According to ML-r2SCAN with HSE06's shift, glassy Hf0.7Si0.3O2 (remark: a learned potential made the glass; this method failed a lab check) has an estimated Tauc gap of 5.74 eV.

At the ML model of the study of adsorption in HSE06+D4 (starting from r2SCAN's structures) level, the (0001) surface of Ba3VTe5 (P63/mcm) shows an adsorption energy of O by HSE06+D4 of -0.12 eV.

According to ML-HSE06, β-Ag2MoO4(110) surface (from the bulk band edges) has an ionization energy of 7.09 eV.

According to ML-r2SCAN+rVV10, glassy B0.66N0.17Si0.17 (2.115 g/cc) (remark: a learned potential made the glass) has a Young's modulus of 174 GPa.

According to an ML model of a dielectric-dependent hybrid with spin–orbit coupling, BaHf0.75Ti0.25O3/calcium zirconate, pseudomorphic on NdScO3(001) (remark: this method failed a lab check) has a hole barrier from the first layer into the second of 0.22 eV.

At the ML-HSE06 level, the (001) surface of SrCaSi (Pnma) (from the bulk band edges) shows an ionization energy of 2.58 eV.

At the ML-r2SCAN level, CsNdO2 (cesium neodymium oxide) (P63/mmc) shows an electronic permittivity by r2SCAN of 3.94.

According to ML-r2SCAN, Au7Ga7ScV8Zn (P63/mmc) has a shear modulus of 54 GPa.

According to ML-HSE06 with spin–orbit coupling, In0.4375Ga0.5625As/Al0.6875In0.3125P0.5Sb0.5, pseudomorphic on In0.125Ga0.875As(001) (remark: this method failed a lab check) has a hole barrier from the first layer into the second of -0.12 eV.

According to ML-HSE06 with spin–orbit coupling, Si0.59375Ge0.28125Sn0.125/Si0.71875Ge0.28125, pseudomorphic on Si(110) (remark: this method failed a lab check) has a hole barrier from the first layer into the second of 0.45 eV.

According to ML-r2SCAN, the (001) surface of Mg3ZnIn8Sn4N16 (I-4m2) has a surface energy of 1.87 J/m2.

At the ML-r2SCAN+rVV10 with HSE06 band edges level, the zinc oxide (11−20)/tin(100) interface shows an electron barrier of -0.14 eV.

At the ML-r2SCAN+rVV10 level, the Ti-terminated lead titanate (100)/niobium(110) interface (remark: this method failed a lab check) shows a work of separation of 2.41 J/m².

At the ML-r2SCAN+rVV10 level, the strontium stannate (001)/lead(001) interface (remark: this method failed a lab check) shows a work of separation of 0.73 J/m².

According to ML-r2SCAN, intermetallic BaZn3Al2 (C2) has an estimated band gap of 0.00 eV.

According to ML-r2SCAN, a dilute Ta impurity in Pt has a heat of solution from its element of -3.84 eV.

At the ML model of the study of a defect (r2SCAN, against HSE06's band edges) level, Co on the Ag site (CoAg) in Ag2GeO2Te (Imm2) (remark: further charges may be stable) shows a defect's formation energy in mid-gap, under the growth that favours it of 0.82 eV.

According to ML-r2SCAN+rVV10 with HSE06 band edges, the Zr-terminated calcium zirconate (010)/cerium(001) interface has an electron barrier of 1.04 eV.

At the ML-r2SCAN+U level, the (110) surface of RbFeAs2O7 (P21/c) shows a surface energy of 0.54 J/m2.

According to ML-r2SCAN+U+rVV10, Cs2Ti5O13 (I4mm) has an estimated band gap of 2.61 eV.

According to ML-r2SCAN+rVV10, Ca3SnTe4 (calcium tin telluride) (I4/mmm) has a mean electron effective mass of 0.186 m_e.

According to ML-r2SCAN, BaO24Rh6Sr9Te (Pmm2) has an estimated band gap of 0.00 eV.

At the ML-r2SCAN+rVV10 with HSE06 band edges level, As on the Se site (AsSe) in GeSe2 (I-42d) (remark: further charges may be stable) shows a transition level above valence band (+1/0) of 0.40 eV.

At the ML-r2SCAN+rVV10 with HSE06 band edges level, P63/mmc WSe2(0001) on Pnma YF3(101) shows a valence offset (film less substrate) of 5.64 eV.

According to ML-r2SCAN, Th3AlCr4B13 (thorium aluminum chromium boride) (Pmm2) has a plasma frequency of 1.68 eV.

According to ML-r2SCAN, crystalline HfTiN2 on amorphous ZrO2 with 4.5 O/nm² between them (remark: a learned potential made the glass; this method failed a lab check) has an effective work function of 4.30 eV.

At the ML-r2SCAN level, Y3Cu3Sb4 (I-43d) shows an electronic permittivity by r2SCAN of 23.8.

According to ML-r2SCAN with HSE06's shift, amorphous Ta68Y32 oxide (remark: a learned potential made the glass; this method failed a lab check) has an estimated Tauc gap of 4.84 eV.

According to ML-r2SCAN+rVV10, AlCl3O3Rh2 (R-3c) has a formation energy of -1.55 eV/atom.

According to ML-r2SCAN with HSE06 band edges, antisite Ge on the Zn sublattice (GeZn) in GeP2Zn (I-42d) (remark: further charges may be stable) has a transition level above valence band (+1/0) of 1.39 eV.

According to ML-r2SCAN+rVV10 with HSE06 band edges, cubic Ca3SnO(110) on ferroelectric orthorhombic zirconia(110) has a valence offset (film less substrate) of 5.02 eV.

According to ML-r2SCAN+rVV10 with HSE06 band edges, the lithium chloride (001)/indium(101) interface has an electron barrier of 3.65 eV.